Estimates, from a fitted model

# ML-estimated compression modulus [GPa]; ML-estimated Debye temperature θ_D [K]; ML-estimated thermal conductivity [W/(m K)]; ML-estimated formation enthalpy [eV/atom]; ML-estimated highest phonon frequency ω_max [cm⁻¹]
BGeS3, 31.4, 277, 3.61, -0.50, 863
Cr2GeB, 185, 565, 18.1, -0.26, 623
MnPO, 97, 472, 6.4, -1.4, 624
FeIO, 35.0, 211, 4.35, -1.1, 580
Ni4Ru, 217, 443, 42.3, 0.03, 259
Pd3Ni4ZnSrO10, 182, 419, 3.11, -1.3, 626
Zn0.08Cd0.92, 47.1, 199, 70, -0.01, 126
Ba0.92Ru4Sb10.1Sn1.9, 97, 260, 1.98, -0.34, 240
Zr1.03Se1.8S0.2, 37.4, 225, 3.92, -1.5, 295
Ba2CaTl2(ZnS4)2, 43.1, 231, 0.72, -1.3, 380
Ir0.3Rh0.7, 295, 468, 143, 0.00, 233
AlKBa2Ge2, 28.8, 195, 0.91, -0.54, 307
Zn0.86Fe0.14Se, 60, 260, 3.67, -0.78, 245
V0.97Mn0.03Si2 [#180], 169, 771, 17.4, -0.40, 436
NS9W3, 29.1, 193, 5.2, -0.43, 831
Co4EuRbAs4, 46.9, 236, 9.4, -0.54, 298